WSe2 monolayer supported on TiSe2 by ML-r2SCAN+rVV10 -> unrelaxed work of separation 0.3 J/m²